La3Ti5Ga3B2P3 (space group P-6m2, #187) / ML-r2SCAN meta-GGA / imaginary part of the interband dielectric function at 2 eV: 18.2
Fe2NiZn (space group I4/mmm, #139) / ML-r2SCAN meta-GGA / imaginary part of the interband dielectric function at 2 eV: 18.7
MoMn2RuP4 (space group P-3m1) / ML-r2SCAN meta-GGA / imaginary part of the interband dielectric function at 2 eV: 19.3
Zn2SiIn (space group I4/mmm, #139) / ML-r2SCAN meta-GGA / imaginary part of the interband dielectric function at 2 eV: 41.1